{"compound": "BaNa2SrAg2O4", "space_group": "P1", "method": "ML-r²SCAN", "effective hole mass [m_e]": 2.48}
{"compound": "RbKPbO3", "space_group": "Cmcm, #63", "method": "ML-r²SCAN", "effective hole mass [m_e]": 4.2}
{"compound": "Mg5Mn19O32", "space_group": "R3m, #160", "method": "ML-r2SCAN+U", "effective hole mass [m_e]": 5.6}
{"compound": "MgSb15Ti12O48", "space_group": "P1, #1", "method": "ML-r²SCAN", "effective hole mass [m_e]": 15.9}